- La₆Al₉FePd₃ [P4/mmm, no. 123]: ML-r2SCAN hyperbolic bandwidth 0.000 eV
- LaMgGaGe₂ [I-4m2, no. 119]: ML-r2SCAN hyperbolic bandwidth 0.000 eV
- Sc₅Cu₄₅Ge₆Os₄ [P6₃/mmc, no. 194]: ML-r2SCAN hyperbolic bandwidth 0.000 eV
- Gd₁₀MgAl₈Ga [Pm, no. 6]: ML-r2SCAN hyperbolic bandwidth 0.000 eV
- SrGaNi6 [P4/mmm]: ML-r2SCAN hyperbolic bandwidth 0.000 eV
- InGa₆Sn₂ [C2/m, no. 12]: ML-r2SCAN hyperbolic bandwidth 0.000 eV
- MgSc₆In [P4/mmm, no. 123]: ML-r2SCAN hyperbolic bandwidth 0.000 eV
- Ti₂Pt₂Au [Cmcm, no. 63]: ML-r2SCAN hyperbolic bandwidth 0.000 eV